{"formula": "O13TaTi4V", "sg": "P2_1, #4", "xc": "ML-r²SCAN", "electron band mass [m_e]": 3.4}
{"formula": "amorphous Si19Ge2Te37Se42", "xc": "ML-r2SCAN+D3", "remark": "a learned potential made the glass", "formation energy [eV per atom]": -0.15}
{"formula": "O15Pb5TiZr4", "sg": "Cm, #8", "case": "Bi_Pb, in the growth that favours it most", "xc": "ML-r2SCAN with HSE06 band edges", "remark": "further charges may be stable", "formation energy with the Fermi level at midgap [eV]": -0.08}
{"formula": "NdZn(100)/Pd3S(111)", "xc": "ML-r2SCAN+rVV10", "remark": "this method failed a lab check", "ideal work of separation [J/m^2]": 3.56}
{"formula": "NiPd6Si5", "sg": "C2/m, #12", "xc": "ML-r²SCAN", "heat of formation [eV per atom]": -0.47}
{"formula": "R3m NiS(02-21) on P-3m1 Ho2O2Se(0001)", "xc": "ML-r2SCAN+rVV10 with HSE06 band edges", "remark": "this method failed a lab check; 4f levels left out", "n-SBH [eV]": 2.36}
{"formula": "La0.5Bi0.5InO3/YInO3 heterojunction, coherently strained to (001)-oriented SrTiO3", "xc": "an ML model of a dielectric-dependent hybrid + SOC", "remark": "this method failed a lab check", "valence-band edge of the first layer above that of the second layer [eV]": 0.67}
{"formula": "Tl4Cs2O", "sg": "I4/mmm", "xc": "ML-r²SCAN", "heat of formation [eV per atom]": -0.51}